Surrogate-model predictions

crystal, theory, remark, work of interfacial separation [J/m^2]
P63/m Nb3S4(10-10) on Pa-3 MgTe2(100), surrogate r²SCAN+rVV10, this method failed a lab check: work of separation, 1.2
trinickel silicide (111) [Pm-3m]/tantalum disulfide (0001) [P6_3/mmc] interface, surrogate r²SCAN+rVV10, -, 1.7
zirconium disilicide (010) [Cmcm]/antimony(0001) [R-3m] interface, surrogate r²SCAN+rVV10, -, 1.6
gallium nitride (100) [F-43m]/iron borate (10-14) [R-3c] interface, surrogate r²SCAN+rVV10, -, 2.7